Compound & Symmetry & Case & Theory & Remark & Ionization energy [eV] \\
\hline
Tb2TaBeAsO9 & Cc & (22-1) surface & ML-r2SCAN+rVV10 & 4f levels left out & 6.69 \\
MgYGaHfO$_{6}$ & P2$_{1}$/m & (001) slab & ML-r2SCAN & - & 6.39 \\
SrCo$_{2}$SnS$_{4}$ & C222$_{1}$ & (011) slab & ML-r2SCAN & - & 4.99 \\
AgZnAlTe$_{3}$ & C222$_{1}$ & (310) slab & ML-r2SCAN & - & 5.43 \\
KSrB$_{3}$O$_{6}$ & P2$_{1}$ & (001) slab & ML-r2SCAN & - & 5.28 \\
ordered Cu$_{3}$Ta$_{0.5}$Nb$_{0.5}$Se$_{4}$ & F-43m & (110) slab & ML-r2SCAN & - & 4.78 \\
PbSr2I6 & P-31m & (10-11) surface & ML-r2SCAN & - & 6.58 \\
Sr$_{4}$GdBiO$_{8}$ & P2/m & (111) slab & ML-r2SCAN & - & 4.56 \\
CsCdBr3 & Pm-3m & (211) surface & ML-r2SCAN+rVV10 & - & 6.89 \\
LaMgTiN3 & Pna21 & (100) surface & ML-r2SCAN & - & 3.68 \\
Rb$_{2}$NpPuSe$_{4}$ & P2/m & (001) slab & ML-r2SCAN+rVV10 & - & 1.69 \\
Cs$_{5}$CuO$_{2}$Se & P4/mmm & (113) slab & ML-r2SCAN & - & 1.59 \\
C12H10BrCuN6 & Pnma & (001) surface & ML-r2SCAN+rVV10 & - & 4.80 \\
BiCoPtS$_{3}$ & P2$_{1}$2$_{1}$2$_{1}$ & (001) slab & ML-r2SCAN & - & 5.07 \\
CaCd$_{2}$Ga$_{2}$Ag$_{3}$BiSe$_{9}$ & P-1 & (001) slab & ML-r2SCAN & - & 5.73 \\
Pm29CdN29S & P4/m & (110) surface & ML-r2SCAN & 4f levels left out & 3.14 \\
NaY$_{2}$AgO$_{4}$ & P-3m1 & (10-10) slab & ML-r2SCAN & - & 4.88 \\
Ga$_{4}$S$_{3}$ & Pnnm & (100) slab & ML-r2SCAN+rVV10 & - & 5.31 \\
Mg$_{2}$BeN$_{2}$ & I4/mmm & (101) slab & ML-r2SCAN & - & 4.05 \\
CrVO4-type AlPO$_{4}$ & - & (112) slab & ML-r2SCAN & - & 8.14 \\
KBrF$_{6}$ & R-3 & (11-20) slab & ML-r2SCAN+rVV10 & - & 8.40 \\
V$_{2}$OCl$_{4}$ & P2 & (101) slab & ML-r2SCAN & - & 6.23 \\
SrCdO2 & Pnma & (101) face & ML-r2SCAN & - & 4.06 \\
Li$_{2}$ZnCO$_{4}$ & Pmn2$_{1}$ & (010) slab & ML-r2SCAN & - & 6.02 \\